tetragonal Ca5AuIn4 in #123 / ML-DFT (r2SCAN) / interband ε2 (0.5 eV): 39
orthorhombic LaYIrGa in #38 / ML-DFT (r2SCAN) / mean interband ε2 from 800 to 2500 nm: 40
trigonal Ca3InRu2O9 in #163 / ML-hybrid DFT (HSE06) / predicted least direct gap: 1.3 eV
triclinic SrV2O2F8 in #2 / ML-r2SCAN+rVV10 / elastic constant (C13): 22 GPa